At the ML-r2SCANh level, Sr2Lu2O5 (No. 164) shows a static εr of 14.6.
At the ML-r²SCAN level, Sr3Rh(CN)3 (P63/m) shows a static εr of 12.3.
At the ML-r²SCAN level, ZnIn2GeP4 (No. 121) shows a static εr of 12.7.
According to ML-r²SCAN, Ti3Se3N2 (Cm) has a static εr of 48.9.
At the ML-r²SCAN level, Mg2SnSe4 (Pnma) shows a static εr of 11.5.
At the ML-r²SCAN level, LiCaBi (F-43m) shows a static εr of 13.0.
At the ML-r2SCAN and HSE06 level, Ba2BiRuO6 (No. 225) shows a static εr of 56.4.
At the ML-r²SCAN level, KBaP3O9·3H2O (P-1) shows a static εr of 5.95.
According to ML-r2SCAN+U, with HSE06's ε∞, ZnMnO3 (No. 221) has a static εr of 59.3.
According to ML-r2SCAN+U, ZrU2CoCu2O9 (C2/m) has a static εr of 22.8.
At the ML-r2SCAN and r2SCAN+rVV10 level, Ba3TaF11 (Cmcm) shows a static εr of 10.3.
According to ML-r2SCANh, LaPaTe4 (No. 166) has a static εr of 24.5.
According to ML-r2SCAN+U, Ba2Ni3O8 (No. 118) has a static εr of 13.1.
At the ML-r²SCAN level, potassium metagermanate (K2GeO3) (No. 9) shows a static εr of 7.2.
At the ML-r²SCAN level, ordered MoSn0.5Ge0.5As2 (No. 144) shows a static εr of 28.0.
According to ML-r2SCAN+U and HSE06, ordered Sr2FeW0.2Mo0.8O6 (No. 2) has a static εr of 36.9.
According to ML-r²SCAN, BaAg2S2 (No. 62) has a static εr of 16.7.
According to ML-r2SCAN and r2SCAN+rVV10, Ca2In2GeI3Cl5 (No. 15) has a static εr of 18.1.
According to ML-r2SCAN and r2SCAN+rVV10, SbOF3 (No. 2) has a static εr of 5.41.
According to ML-r2SCAN and HSE06, C22H36N4O12 (No. 2) has a static εr of 4.04.
At the ML-r²SCAN level, ordered Al1.75Ga0.25TeSe2 (No. 109) shows a static εr of 7.9.
At the ML-PBEsol+U level, K7AgF16 (No. 12) shows a static εr of 6.7.
At the ML-r2SCAN and PBEsol+U level, AlNTe (No. 198) shows a static εr of 25.6.
According to ML-r²SCAN, LaScSiO5 (No. 15) has a static εr of 20.3.
According to ML-r²SCAN, Ba3S3O13 (P21/c) has a static εr of 8.6.
According to ML-r2SCANh, Li4BiInO6 (P2/c) has a static εr of 17.5.
According to ML-r²SCAN, GeC3O9 (No. 149) has a static εr of 5.33.
According to ML-r2SCAN+U, with HSE06's ε∞, cubic Cu3B7O13Br boracite has a static εr of 11.7.
According to ML-r2SCAN and r2SCAN+rVV10, Mg2Ca2As2O (No. 127) has a static εr of 18.7.
At the ML-r2SCANh level, magnesium silicon phosphide (MgSiP2) (No. 122) shows a static εr of 9.7.
At the ML-r²SCAN level, Y4N2Te3 (P21/c) shows a static εr of 17.5.
According to ML-r2SCAN and r2SCAN+rVV10, AgMg2InSe4 (No. 121) has a static εr of 8.0.